Estimates for ideal, clean interfaces

According to ML-predicted r²SCAN+rVV10, a Nb4AlC3 (0001)/ScRh3 (100) stack has a work of separation of 5.76 J m⁻². According to ML-predicted r²SCAN+rVV10, P63/mmc Be(10-11) on R-3c TeO3(11-20) (remark: this method failed a lab check: work of separation) has a work of separation of 6.12 J m⁻². At the ML-predicted r²SCAN+rVV10 level, an YZn (110)/Cu (100) stack shows a work of separation of 2.94 J m⁻². At the ML-predicted r²SCAN+rVV10 level, Pm-3m HoHg(111) on Cmce Ga(100) shows a work of separation of 2.19 J m⁻². At the ML-predicted r²SCAN+rVV10 level, a Zr5Si3 (0001)/ZrTe5 (010) stack shows a work of separation of 2.11 J m⁻². At the ML-predicted r²SCAN+rVV10 level, a Ti (10-10)/In2Si2O7 (110) stack (remark: this method failed a lab check: work of separation) shows a work of separation of 3.32 J m⁻². According to ML-predicted r²SCAN+rVV10, a ZrTe3 (001)/Ir (110) stack has a work of separation of 2.21 J m⁻². At the ML-predicted r²SCAN+rVV10 level, a TiGa3 (001)/ferroelectric orthorhombic ZrO2 (100) stack (remark: this method failed a lab check: work of separation) shows a work of separation of 2.18 J m⁻². At the ML-predicted r²SCAN+rVV10 level, Fm-3m ScS(100) on C2/m Sr2Ru3O10(100) shows a work of separation of 3.3 J m⁻². According to ML-predicted r²SCAN+rVV10, Pm-3m Ni3Si(110) on P42/mnm Bi2MgO6(110) (remark: this method failed a lab check: work of separation) has a work of separation of 5 J m⁻². At the ML-predicted r²SCAN+rVV10 level, R-3m RbDyS2(10-14) on P63/mmc WSe2(0001) shows a work of separation of 0.37 J m⁻². According to ML-predicted r²SCAN+rVV10, a KCl (110)/SrO (100) stack has a work of separation of 0.4 J m⁻². According to ML-predicted r²SCAN+rVV10, P63/mmc Mg(0001) on P-3m1 Nd2O2S(0001) (remark: this method failed a lab check: work of separation) has a work of separation of 0.7 J m⁻². According to ML-predicted r²SCAN+rVV10, a TiW (111) [bcc (111)]/Nd (0001) stack has a work of separation of 3.3 J m⁻². At the ML-predicted r²SCAN+rVV10 level, I4/mcm Mo5Si3(110) on P63/mmc MoS2(0001) (remark: this method failed a lab check: work of separation) shows a work of separation of 1.03 J m⁻². At the ML-predicted r²SCAN+rVV10 level, a W2C (010)/V3S (101) stack shows a work of separation of 5.15 J m⁻². At the ML-predicted r²SCAN+rVV10 level, Cmcm ScGe(111) on P-421m BaS3(100) (remark: this method failed a lab check: work of separation) shows a work of separation of 1.57 J m⁻². According to ML-predicted r²SCAN+rVV10, a NiB (010)/AuSn4 (010) stack has a work of separation of 1.59 J m⁻². According to ML-predicted r²SCAN+rVV10, a CrB4 (101)/MoP (0001) stack has a work of separation of 5.06 J m⁻². At the ML-predicted r²SCAN+rVV10 level, the Hf-ended SrHfO3 (010)–Na (110) interface (remark: this method failed a lab check: a work of adhesion's change between two substrates) shows a work of separation of 0.72 J m⁻². At the ML-predicted r²SCAN+rVV10 level, the Ti-ended Ti5Si3 (10−11)–AgMg (110) interface (remark: this method has passed no lab check, and failed one on pairs that react) shows a work of separation of 2.32 J m⁻². At the ML-predicted r²SCAN+rVV10 level, a Pd (110)/Mo (110) stack shows a work of separation of 4.94 J m⁻². According to ML-predicted r²SCAN+rVV10, a Pd13Te3 (100)/NbP (001) stack has a work of separation of 4.48 J m⁻². According to ML-predicted r²SCAN+rVV10, a CoAl (100)/CaO2 (001) stack (remark: this method failed a lab check: work of separation) has a work of separation of 6.57 J m⁻².